Estimates for ideal, clean interfaces

| Crystal | Functional | Remark | Separation work [J/m^2] |
|---|---|---|---|
| orthorhombic BiTi8O7(010) on top of monoclinic In6S7(001) | ML-estimated r2SCAN+rVV10 | this method failed a lab check: work of separation | 0.95 |
| Pnma Ni2Ge(101) on Pm-3m LaMg(110) | ML-estimated r2SCAN+rVV10 | - | 2.97 |
| MAX-phase V2GaC(0001) on top of β-Co(100) | ML-estimated r2SCAN+rVV10 | - | 5.64 |
| rhombohedral MgCN2(01-12) on top of cubic MgTe2(100) | ML-estimated r2SCAN+rVV10 | - | 0.39 |
| cubic NaCl(100) on top of defect chalcopyrite ZnAl2Se4(001) | ML-estimated r2SCAN+rVV10 | - | 0.5 |
| Pm-3m YZn(100) on Fm-3m Au(111) | ML-estimated r2SCAN+rVV10 | - | 3.5 |
| fcc Cu(100) on top of cubic Laves phase LuIr2(110) | ML-estimated r2SCAN+rVV10 | - | 3.97 |
| tetragonal Ta2Si(101) on top of monoclinic ScNbO4(010) | ML-estimated r2SCAN+rVV10 | this method failed a lab check: work of separation | 1.44 |
| bcc Cr(100) on top of trigonal GeO2(10-10) | ML-estimated r2SCAN+rVV10 | this method failed a lab check: work of separation | 3.05 |
| Fd-3m LuRh2(110) on C2/m Lu2Si2O7(110) | ML-estimated r2SCAN+rVV10 | this method failed a lab check: work of separation | 1.42 |
| cubic antiperovskite Ca3PN(100) on top of SnSe(010) [Cmcm] | ML-estimated r2SCAN+rVV10 | - | 0.9 |
| cubic ScB12(111) on top of hexagonal GaS(0001) | ML-estimated r2SCAN+rVV10 | this method failed a lab check: work of separation | 0.31 |
| hexagonal HfB2(0001) on top of cubic RbF(100) | ML-estimated r2SCAN+rVV10 | this method failed a lab check: work of separation | 0.7 |
| P42/mnm MoO2(100) on Im-3m W(110) | ML-estimated r2SCAN+rVV10 | - | 3.06 |
| CrB-type TaB(001) on top of rhombohedral Ti8C5(01-12) | ML-estimated r2SCAN+rVV10 | - | 4.2 |
| cubic ScAl3(100) on top of tetragonal Hf3Si2(100) | ML-estimated r2SCAN+rVV10 | - | 2.96 |